| crystal | space group | method | result |
|---|---|---|---|
| SrCuPd<sub>2</sub>Al | I-4m2, tetragonal | ML-r2SCAN | stiffness coefficient c<sub>13</sub> 76 GPa |
| Mn<sub>3</sub>AuC | P1, triclinic | ML-r2SCAN | lightness (L*) 75 |